Values estimated by a neural network for real and hypothetical materials (not first-principles results)

Crystal & Space group & Theory & Result \\
\hline
monoclinic Rh₂CaAu₆Pd & C2/m & ML-r²SCAN & unscreened plasma energy of free electrons 3.81 eV \\
orthorhombic La₃RhAg & Cmcm & ML-r²SCAN & elastic constant (C66) 11.8 GPa \\